compound & theory & remark & result \\
\hline
AlSb$_{0.5}$As$_{0.5}$/InP$_{0.9375}$As$_{0.0625}$ heterostructure (substrate: InP(001)) & ML-HSE06 with spin–orbit coupling & this method failed a lab check & valence band offset of AlAs$_{0.5}$Sb$_{0.5}$ with respect to InAs$_{0.0625}$P$_{0.9375}$ 0.39 eV \\
In0.5Ga0.5As0.3125P0.6875/In0.5625Ga0.4375P on ZnS0.9375Te0.0625(110) & ML-HSE06 with spin–orbit coupling & this method failed a lab check & valence band offset of In$_{0.5}$Ga$_{0.5}$As$_{0.3125}$P$_{0.6875}$ with respect to In$_{0.5625}$Ga$_{0.4375}$P 0.22 eV \\
GaSb$_{0.875}$As$_{0.125}$/Ga$_{0.5}$Al$_{0.5}$Sb heterostructure (substrate: GaSb(001)) & ML-HSE06 with spin–orbit coupling & this method failed a lab check & valence band offset of GaAs$_{0.125}$Sb$_{0.875}$ with respect to Al$_{0.5}$Ga$_{0.5}$Sb 0.20 eV \\
CdS/In0.3125Ga0.6875P on In0.6875Al0.3125P(110) & ML-HSE06 with spin–orbit coupling & this method failed a lab check & valence band offset of CdS with respect to In$_{0.3125}$Ga$_{0.6875}$P -0.98 eV \\
In0.5625Ga0.4375As/Al0.5625Ga0.4375As0.6875P0.3125 on In0.25Ga0.75As(001) & ML-HSE06 with spin–orbit coupling & this method failed a lab check & valence band offset of In$_{0.5625}$Ga$_{0.4375}$As with respect to Al$_{0.5625}$Ga$_{0.4375}$As$_{0.6875}$P$_{0.3125}$ 0.42 eV \\
Hg$_{0.25}$Cd$_{0.75}$Se$_{0.375}$Te$_{0.625}$/CdTe heterostructure (substrate: CdTe(001)) & ML-HSE06 with spin–orbit coupling & this method failed a lab check & valence band offset of Hg$_{0.25}$Cd$_{0.75}$Se$_{0.375}$Te$_{0.625}$ with respect to CdTe 0.03 eV \\
Si0.03125Ge0.96875/GaP on AlAs0.36P0.64(001) & ML-HSE06 with spin–orbit coupling & this method failed a lab check & valence band offset of Si$_{0.03125}$Ge$_{0.96875}$ with respect to GaP 1.10 eV \\
InAs0.3125P0.6875/InAs0.875Sb0.125 on GaP(001) & ML-HSE06 with spin–orbit coupling & this method failed a lab check & valence band offset of InAs$_{0.3125}$P$_{0.6875}$ with respect to InAs$_{0.875}$Sb$_{0.125}$ -0.60 eV \\
ZnTe/ZnTe$_{0.6875}$Se$_{0.3125}$ heterostructure (substrate: ZnSe$_{0.3125}$Te$_{0.6875}$(110)) & ML-HSE06 with spin–orbit coupling & this method failed a lab check & valence band offset of ZnTe with respect to ZnSe$_{0.3125}$Te$_{0.6875}$ 0.30 eV \\
Ga$_{0.625}$In$_{0.375}$As/InP heterostructure (substrate: InAs$_{0.625}$P$_{0.375}$(001)) & ML-HSE06 with spin–orbit coupling & this method failed a lab check & valence band offset of In$_{0.375}$Ga$_{0.625}$As with respect to InP 0.47 eV \\
In0.6875Ga0.3125As0.25P0.75/In0.1875Al0.8125Sb on InP(001) & ML-HSE06 with spin–orbit coupling & this method failed a lab check & valence band offset of In$_{0.6875}$Ga$_{0.3125}$As$_{0.25}$P$_{0.75}$ with respect to In$_{0.1875}$Al$_{0.8125}$Sb -0.82 eV \\
Al$_{0.125}$In$_{0.875}$P/In$_{0.5}$Al$_{0.3125}$Ga$_{0.1875}$P heterostructure (substrate: GaAs(001)) & ML-HSE06 with spin–orbit coupling & this method failed a lab check & valence band offset of In$_{0.875}$Al$_{0.125}$P with respect to In$_{0.5}$Al$_{0.3125}$Ga$_{0.1875}$P 0.24 eV \\
In$_{0.25}$Al$_{0.1875}$Ga$_{0.5625}$As/In$_{0.75}$Ga$_{0.25}$As$_{0.3125}$P$_{0.6875}$ heterostructure (substrate: ZnS(001)) & ML-HSE06 with spin–orbit coupling & this method failed a lab check & valence band offset of In$_{0.25}$Al$_{0.1875}$Ga$_{0.5625}$As with respect to In$_{0.75}$Ga$_{0.25}$As$_{0.3125}$P$_{0.6875}$ 0.16 eV \\
In$_{0.1875}$Al$_{0.1875}$Ga$_{0.625}$As/In$_{0.1875}$Al$_{0.4375}$Ga$_{0.375}$As$_{0.8125}$P$_{0.1875}$ heterostructure (substrate: InP(110)) & ML-HSE06 with spin–orbit coupling & this method failed a lab check & valence band offset of In$_{0.1875}$Al$_{0.1875}$Ga$_{0.625}$As with respect to In$_{0.1875}$Al$_{0.4375}$Ga$_{0.375}$As$_{0.8125}$P$_{0.1875}$ 0.16 eV \\
Ga$_{0.75}$Al$_{0.25}$N/Mg$_{0.125}$Cd$_{0.1875}$Zn$_{0.6875}$O heterostructure (substrate: ZnO(0001)) & ML-HSE06 with spin–orbit coupling & this method failed a lab check & valence band offset of Al$_{0.25}$Ga$_{0.75}$N with respect to Mg$_{0.125}$Cd$_{0.1875}$Zn$_{0.6875}$O -0.12 eV \\
InAs/GaP heterostructure (substrate: GaP(110)) & ML-HSE06 with spin–orbit coupling & this method failed a lab check & valence band offset of InAs with respect to GaP 1.14 eV \\
Zn$_{0.4375}$Mg$_{0.5625}$S$_{0.5625}$Te$_{0.4375}$/AlSb heterostructure (substrate: InAs(001)) & ML-HSE06 with spin–orbit coupling & this method failed a lab check & valence band offset of Zn$_{0.4375}$Mg$_{0.5625}$S$_{0.5625}$Te$_{0.4375}$ with respect to AlSb -1.14 eV \\
In$_{0.125}$Al$_{0.3125}$Ga$_{0.5625}$Sb/In$_{0.25}$Ga$_{0.75}$As$_{0.375}$Sb$_{0.625}$ heterostructure (substrate: InP(001)) & ML-HSE06 with spin–orbit coupling & this method failed a lab check & valence band offset of In$_{0.125}$Al$_{0.3125}$Ga$_{0.5625}$Sb with respect to In$_{0.25}$Ga$_{0.75}$As$_{0.375}$Sb$_{0.625}$ 0.16 eV \\
InAs0.0625P0.9375/AlAs0.1875Sb0.8125 on InAs0.4375P0.5625(001) & ML-HSE06 with spin–orbit coupling & this method failed a lab check & valence band offset of InAs$_{0.0625}$P$_{0.9375}$ with respect to AlAs$_{0.1875}$Sb$_{0.8125}$ -0.57 eV \\
Al$_{0.1875}$In$_{0.8125}$P/Al$_{0.375}$Ga$_{0.625}$As$_{0.5}$Sb$_{0.5}$ heterostructure (substrate: Cd$_{0.0625}$Mg$_{0.9375}$Se(110)) & ML-HSE06 with spin–orbit coupling & this method failed a lab check & valence band offset of In$_{0.8125}$Al$_{0.1875}$P with respect to Al$_{0.375}$Ga$_{0.625}$As$_{0.5}$Sb$_{0.5}$ -0.72 eV \\
GaSb/AlAs0.25Sb0.75 on InP(001) & ML-HSE06 with spin–orbit coupling & this method failed a lab check & valence band offset of GaSb with respect to AlAs$_{0.25}$Sb$_{0.75}$ 0.67 eV \\
In$_{0.75}$Ga$_{0.25}$As$_{0.8125}$Sb$_{0.1875}$/AlAs heterostructure (substrate: In$_{0.375}$Al$_{0.625}$As(001)) & ML-HSE06 with spin–orbit coupling & this method failed a lab check & valence band offset of In$_{0.75}$Ga$_{0.25}$As$_{0.8125}$Sb$_{0.1875}$ with respect to AlAs 0.84 eV \\
Al$_{0.5625}$In$_{0.4375}$Sb/Mg$_{0.0625}$Zn$_{0.9375}$Se heterostructure (substrate: In$_{0.375}$Al$_{0.625}$As(001)) & ML-HSE06 with spin–orbit coupling & this method failed a lab check & valence band offset of In$_{0.4375}$Al$_{0.5625}$Sb with respect to Zn$_{0.9375}$Mg$_{0.0625}$Se 1.74 eV \\
Al$_{0.5}$Ga$_{0.5}$As$_{0.5625}$P$_{0.4375}$/Ga$_{0.75}$Al$_{0.25}$As heterostructure (substrate: AlAs$_{0.8125}$P$_{0.1875}$(001)) & ML-HSE06 with spin–orbit coupling & this method failed a lab check & valence band offset of Al$_{0.5}$Ga$_{0.5}$As$_{0.5625}$P$_{0.4375}$ with respect to Al$_{0.25}$Ga$_{0.75}$As -0.32 eV \\